Crystal  Symmetry  Case  Method  Remark  Result
fluorite-type CeO2(111)/RuAl(110) interface  -  -  ML-r2SCAN+rVV10 with HSE06 band edges  -  barrier height ΦBn 0.76 eV
glassy Zn-Ni-Cu-W (35 at.% Ni, 10 at.% Cu and 9 at.% W, balance Zn)  -  -  ML-r2SCAN meta-GGA  a learned potential made the glass  E_form 0.02 eV per atom
GeO2(100) (rutile type)/Tl(0001) interface  -  -  ML-r2SCAN+rVV10  this method failed a lab check  work of interfacial separation per unit area 0.54 J m-2
FrSbCl6  C2/c  -  ML-HSE06 hybrid DFT  -  estimated VBM–CBM gap 3.31 eV
Cs3HSe2O8  C2/m  (301) surface plane  ML-r2SCAN meta-GGA  -  valence band maximum below the vacuum level 6.32 eV
hafnium titanium yttrium oxide glass (Hf0.52Ti0.3Y0.18O1.91)  -  -  ML-r2SCAN with HSE06's shift  a learned potential made the glass; this method failed a lab check  estimated Tauc bandgap Eg 4.36 eV
GeO2(10-10) [P3121] contacted by MoB(001) [I41/amd]  -  -  ML-r2SCAN+rVV10 with HSE06 band edges  this method failed a lab check  barrier height ΦBn 1.48 eV
Bi3Sn3Ag2Y2Ca  Cmmm  -  ML-r2SCAN meta-GGA  -  rigidity modulus 26.7 GPa
largely disordered Al3Ba on a-HfO2  -  -  ML-r2SCAN meta-GGA  a learned potential made the glass  unrelaxed work of adhesion 2.01 J m-2
SrPd3Bi2  C2/m  (100) surface  ML-r2SCAN meta-GGA  -  H adsorption energy (r2SCAN) -0.13 eV
ZnO(0001) with a Ti4P3 overlayer  -  -  ML-r2SCAN with HSE06 band edges  this method failed a lab check  barrier height ΦBn -0.80 eV
TaScSrO5  C2/c  -  ML-HSE06 hybrid DFT  -  estimated VBM–CBM gap 5.25 eV
ZrMg6O8  Fm-3m  -  ML-r2SCAN meta-GGA  -  low-frequency dielectric constant 11.7
Sr4TiAu  Cm  (001) surface  an ML model of the study of adsorption in HSE06+D4 (starting from r2SCAN's structures)  -  ΔE_ads(CO) at the HSE06-D4 level -1.61 eV
SrGeO3/Ag0.5K0.5TaO3 heterojunction on a (001) Sr0.5Pb0.5HfO3 substrate  -  -  an ML model of a dielectric-dependent hybrid+SOC  this method failed a lab check  hole barrier from the first layer into the second layer 0.17 eV
Ta2O5(100) [C2/c] contacted by CoSi2(110) [Fm-3m]  -  -  ML-r2SCAN+rVV10 with HSE06 band edges  this method failed a lab check  barrier height ΦBn 0.66 eV
Pb4CdLu4Se8S3  Imm2  -  ML-r2SCAN+rVV10  -  heat of formation -1.42 eV per atom
In0.0625Al0.9375As0.75Sb0.25/In0.5Al0.5As0.75Sb0.25 heterojunction on a (001) InP substrate  -  -  ML-HSE06+SOC  this method failed a lab check  electron barrier from the first layer into the second layer -0.21 eV
Zr5Sb4  P63/mcm  (10-10) surface plane  an ML model of the study of adsorption in HSE06 (starting from r2SCAN's structures)  -  COOH adsorption energy (HSE06) -2.48 eV
InP0.375As0.625/Al0.0625In0.9375As0.625Sb0.375 heterojunction on a (001) InP substrate  -  -  ML-HSE06+SOC  this method failed a lab check  hole barrier from the first layer into the second layer -0.64 eV
CaFe2O4-type La2BaO4  -  (001) surface plane  ML-r2SCAN+rVV10  -  valence band maximum below the vacuum level 4.72 eV
Se-Si-Sn glass (22 at.% Si and 17 at.% Sn, balance Se)  -  -  ML-r2SCAN+rVV10  a learned potential made the glass  E_form -0.38 eV per atom
HfLiSbS4  Imma  -  ML-HSE06 hybrid DFT  -  estimated VBM–CBM gap 1.25 eV
Ga2AsSb(110) with a HfIr3 overlayer  -  -  ML-r2SCAN with HSE06 band edges  this method failed a lab check  barrier height ΦBn 0.13 eV
Zn3AgRh2Zr3  P-62m  -  ML-r2SCAN meta-GGA  -  plasma frequency 3.50 eV
BiAgO2  Pc  -  ML-r2SCAN meta-GGA  without LO-TO splitting  ω_max(Γ) 566 1/cm
Ca5Bi3F  I4/mcm  V on Ca's site  ML-r2SCAN+rVV10 with HSE06 band edges  further charges may be stable  (+/0) charge transition level above the VBM 0.01 eV
Pm-3m SrTl(100) on Pm-3m Na3OCl(100)  -  -  ML-r2SCAN+rVV10 with HSE06 band edges  this method failed a lab check  barrier height ΦBn 0.54 eV
Rb4FeNiI9  C2/m  -  ML-r2SCAN+U+rVV10  -  effective mass (holes) 1.40 m₀
monolayer phosphorene on As(01-12)  -  -  ML-r2SCAN+rVV10  -  rigid work of separation 0.39 J m-2
VS  P63/mmc  -  ML-r2SCAN meta-GGA  -  heat of formation -1.32 eV per atom
WZr on amorphous ZrO2 with 4.5 O/nm² between them  -  -  ML-r2SCAN meta-GGA  a learned potential made the glass; this method failed a lab check  gate electrode EWF 3.70 eV